Estimates, from a fitted model

Columns: ML-estimated fundamental gap [eV]; ML-estimated total thermal conductivity [W/(m K)]; ML-estimated highest zone-center phonon frequency [cm⁻¹]
Ba₂Sb₀.₄Se₅As₁.₆: 1.4, 0.52, 284
Cu₃AgSn₂O₆: 1.9, 3.0, 732
Zn0.42Mg0.58Ga2O4: 4.8, 8, 735
K₂La₂Ge₃O₁₀: 4.7, 2.1, 856
HfBr₄O₁₂: 4.8, 1.7, 878
La3AsSe5Br2: 2.0, 0.70, 246
PbTe0.55Se0.35S0.025O0.075: 0.35, 0.9, 91.9
Sr₃Ta₂O₈: 4.8, 2.0, 885
KScP₂Se₆: 1.9, 1.2, 492
Cu3As0.9Mn0.1S4: 1.3, 2.9, 373
V₂O₄.₃S₀.₇: 1.2, 2.7, 1043
BaSc₂MnS₅: 1.7, 1.4, 394
Bi₂SBr₀.₁₆I₁.₈₄O₁₁: 3.7, 0.9, 1028
NaIn0.58Al0.42Se2: 2.7, 0.9, 358
ordered Zn₀.₅Cd₁.₅SeCl₂: 2.8, 0.9, 293
AgSb₀.₂₉Bi₀.₇₁Se₁.₆S₀.₂Te₀.₂: 0.53, 0.27, 234
Tb₂Se₃: 1.8, 1.4, 212
K2BS2Br7: 2.8, 0.49, 701
HfPbSe₃: 0.9, 0.8, 214
Na₀.₉Li₀.₁PN₂: 5.5, 7.9, 1158
Sr₃W₂SO₁₀: 3.8, 1.6, 1037
LiZn2FeO4: 2.6, 6.8, 658
KTlS₂: 2.3, 1.0, 318
PbBiVS0.5O4.5: 2.3, 0.9, 925